Approximate values: calculated results with some random noise added.

In the case of the Hf–vacancy pair moving on the Ge sublattice in rutile GeO$_{2}$ (net charge -4), the upper bound on the migration barrier (in all three dimensions) from approximate r2SCAN is about 3.61 eV.
The table lists the approximate r²SCAN+rVV10 with HSE06 band edges hole barrier from the lower sheet into the upper for 1L-WSTe/1L-WSe$_{2}$ (remark: this method failed a lab check: barrier for holes) as about -0.32 eV.
The migration barrier (within the (0 0 1) plane) for Al$_{\mathrm{i}}$ migration in rhombohedral LiTaO$_{3}$ (triply positive), according to approximate HSE06, is 2.23 eV.
At the approximate r2SCAN level, the unrelaxed work of separation for Sr$_{3}$Be on an a-SiO$_{2}$ substrate (remark: a learned potential made the glass) is about 2.91 J/m².
Question: For amorphous Tm0.6Al0.4O1.5 on GaN (remark: a learned potential made the glass; this method failed a lab check: barrier for electrons; 4f levels left out), what is the electron barrier in approximate r²SCAN with hybrid band edges? Answer: about 1.47 eV.
If approximate r2SCAN is used for the (Sb$_{\mathrm{Si}}$–B$_{\mathrm{Ge}}$) defect complex in zincblende Si$_{0.5}$Ge$_{0.5}$ (ordered alloy), the resulting lowest energy found relative to the nearest pair (charge 0, 4.6 Å apart) is 0.16 eV.
Entry for 1L-PbI$_{2}$/1L-Sb$_{2}$Te$_{3}$: approximate r²SCAN+rVV10 with HSE06 band edges electron barrier from the lower sheet into the upper = 0.17 eV.
